Li<sub>5</sub>Nd<sub>4</sub>Si<sub>4</sub>O<sub>16</sub>F (I-4) by ML-r²SCAN → ionic part of the relative permittivity 8.3